Estimates, from a fitted model

Table. ML-estimated forbidden gap [eV].
Sm0.003In0.995B0.007Se0.995 1.30
Ti0.8Co0.2O2 (titanium cobalt oxide) 2.23
Y0.01La0.99RhO3 1.28
Cl2S7Sm2Ta2 (C2/m, No. 12) 1.65
Nd0.96CsPr0.04ZnTe3 1.77
NaYZnTe3 (sodium yttrium zinc telluride) 1.63
C2F2Hg2O 3.19
Sb4Sn0.9Cd0.1Te7 0.36